{"compound": "LaSi2", "space_group": "R-3m", "method": "ML-r2SCAN", "ε″ (interband, 3 eV)": 13.5}